Approximate values from a learned model (not simulated directly)

crystal	space group	case	theory	remark	result
TmAgSe2	P2_12_12_1	Te substituting for Se	ML-r²SCAN with HSE06 band edges	further charges may be stable; 4f levels left out	transition level ε(+/0) measured from the VBM 0.0 eV
CdSiSb2	I-42d	-	ML-r²SCAN, quasi-harmonic to first order	-	average linear CTE at 300 K (r2SCAN) 6 ppm/K
YFeAs2O6	P4/nmm	neutral vacancy on the Fe sublattice, Fe-rich	ML-r2SCAN	-	E_f 5.5 eV
a-Y0.6Si0.4O1.7/silicon insulator-semiconductor interface	-	-	ML-r²SCAN with hybrid band edges	a learned potential made the glass; this method failed a lab check	electron tunneling barrier 2.1 eV
CaPt3O6	Cmmm	-	ML-r2SCAN	-	average LTC at 300 K excluding isotope scattering, from r2SCAN Boltzmann transport calculations 46 W/m-K
CaNdSc2GaO7	I-4	-	ML-HSE06	4f levels left out	estimated bandgap 5.8 eV
Ga2OF5	C2	-	ML-r²SCAN+U	-	CBM effective mass 1.1 m_0
Eu3P2H4	C2/m	-	ML-r²SCAN+rVV10	-	estimated bandgap 0.0 eV
BiIn2AsS2	P3m1	-	ML-r²SCAN+rVV10	-	rigidity modulus 16 GPa
Mn5Fe	Cmmm	neutral Fe vacancy, Fe-rich	ML-r2SCAN	-	E_f 1.7 eV
Tl5GeCl8	Cmmm	-	ML-HSE06	-	estimated bandgap 2.1 eV
Rb2CeUN4	P2/m	-	ML-HSE06	-	high-frequency dielectric constant 6.1
amorphous Zr0.6Al0.4O1.8 on InAlAs2	-	-	ML-r²SCAN with hybrid band edges	a learned potential made the glass; this method failed a lab check	electron tunneling barrier 1.6 eV
CuIn2Ge2N5	P42/mnm	-	ML-r2SCAN	-	CBM effective mass 0.17 m_0
BiSbTe3	P2/m	interstitial Al	an ML model of the study of a defect (r²SCAN+rVV10, against HSE06's band edges)	further charges may be stable	formation energy of the defect with the Fermi level at mid-gap, under growth conditions that favour it 1.3 eV
Ir4BeAl3	P4/mmm	-	ML-r2SCAN	-	E_f -1.0 eV atom⁻¹